Ga2PBi2 (C2/m); ML-r2SCAN+rVV10; estimated bandgap 0.00 eV
HfTiAs2 (I41md); ML-r²SCAN; ħω_p 2.48 eV
Sr3Ni2 (R-3), Sr migration by the vacancy mechanism, path: the easiest; ML-r2SCAN on a learned potential's paths; migration barrier 0.39 eV
NiC4N6(101) (P42/mnm, No. 136); an ML model of the study of adsorption in HSE06+D4 (starting from r2SCAN's structures); ΔE_ads of H (HSE06-D4) 0.02 eV
Hf5Pb2Nb8 (P3m1, No. 156); ML-r²SCAN; elastic shear modulus 34.5 GPa
Bi (R-3m, No. 166), isolated As solute atom; ML-r2SCAN+rVV10; solution energy referenced to the solute's elemental chemical potential 0.29 eV
Li5Nb5Rh5Tl2In3 (R3m, No. 160); ML-r2SCAN+rVV10; elastic shear modulus 68 GPa
Pt8Cu3Ag5 (R-3m, No. 166); ML-r2SCAN+rVV10; estimated bandgap 0.00 eV
MgSe2(110) covered by In(110); ML-r2SCAN+rVV10 (remark: this method failed a lab check); work of separation (WoS) 0.89 J/m²
Ti2WN3 (Immm, No. 71); ML-r²SCAN; ΔH_f -1.32 eV atom⁻¹
La2Cu2Sn(331) (Cmmm, No. 65); ML-RPBE; DFT (RPBE) adsorption energy for N* -1.07 eV
GaSbN2 (I-42d, No. 122); ML-r²SCAN; electron effective mass m* 0.44 mₑ
Y8RhAu2 (C2/m, No. 12); ML-r²SCAN; elastic shear modulus 26.6 GPa
AgGa3As2Te2(112) (P-4m2, No. 115); an ML model of the study of adsorption in HSE06+D4 (starting from r2SCAN+rVV10's structures); ΔE_ads of O (HSE06-D4) 0.94 eV
Li2PO3F (R-3); ML-HSE06; estimated bandgap 7.68 eV
SbF5 (I4/m), (100) surface, from the bulk band edges; ML-r2SCAN+rVV10; ionisation energy 11.22 eV
BaLaAuSeS2 (Cmcm, No. 63), interstitial N atom (N_i), in the growth environment that most promotes this defect; ML-r2SCAN+rVV10 with HSE06 band edges (remark: further charges may be stable); defect formation energy with E_F halfway between the VBM and CBM 3.77 eV
Si0.6875Ge0.28125Sn0.03125/Si0.3125Ge0.6875, pseudomorphic on Si(001); ML-HSE06 + spin-orbit coupling (remark: this method failed a lab check); conduction band discontinuity ΔE_c (positive if higher in the second layer) 0.17 eV
SbCu2SiS4 (P3121, No. 152); an ML model of an optimally tuned hybrid with spin-orbit coupling; estimated bandgap 1.97 eV
KCuPaS3(101) (Cmcm, No. 63), from the bulk band edges; ML-HSE06; ionisation energy 4.84 eV
VCo2C2 (Immm), (100) surface; ML-RPBE; RPBE adsorption energy of OH -0.43 eV
AgSbF6(100) covered by monoclinic MoO2(010); ML-r2SCAN+rVV10 (remark: this method failed a lab check); work of separation (WoS) 0.55 J/m²
β-Al1.25In0.25Ga0.5O3/β-Al1.5Ga0.5O3, pseudomorphic on β-AlGaO3(001); an ML model of a dielectric-dependent hybrid + spin-orbit coupling (remark: this method failed a lab check); conduction band discontinuity ΔE_c (positive if higher in the second layer) 0.73 eV
BaLaCe21Mn2O41(110) (P-4m2, No. 115); ML-r2SCAN+U; specific surface energy 0.92 J/m²
NaTl4PF8 (R-3, No. 148); ML-r2SCAN+rVV10; elastic shear modulus 8.8 GPa
As2O5 (P4/nmm); ML-r²SCAN; ΔH_f -1.10 eV atom⁻¹
BaIr2O5(0001) (R-3m, No. 166); ML-r²SCAN; work function φ 1.95 eV
MnScInS3 (Cmcm, No. 63); ML-r2SCAN+D4; elastic shear modulus 19.9 GPa
HfTiZnN (Cmcm, No. 63); ML-r²SCAN; estimated bandgap 0.00 eV
amorphous Co44B36Fe15Sc5; ML-r²SCAN (remark: a learned potential made the glass; the modulus is about 15% above a fully relaxed glass's); modulus of elasticity in tension 205 GPa
LaYO3 (Pbca); ML-r²SCAN; high-frequency dielectric constant ε_∞ (r2SCAN) 4.19
Li4(O2)3 (Cc, No. 9), O diffusing interstitially, path: the easiest; ML-r2SCAN on a learned potential's paths; migration barrier 0.63 eV